ML estimates for real and hypothetical materials (not simulated directly)

With ML-r2SCAN+rVV10, we obtain for the trigonal PtTe$_{2}$(0001)/cubic GaAs(110) interface (remark: this method failed a lab check) a work of interfacial separation of 0.33 J/m^2.
Calculations on chromium replacing gallium in Ga$_{2}$Se$_{3}$ in Pbcn with an ML model of the study of a defect (r2SCAN, against HSE06's band edges) (remark: further charges may be stable) yield an E$_{form}$ (mid-gap Fermi level, growth conditions favoring the defect) of 1.12 eV.